Estimates, from a fitted model

TeSeN2O10 is described by an ML-estimated refraction index of 1.71.
Sr0.02Ba0.98GeO3 is described by an ML-estimated refraction index of 1.73.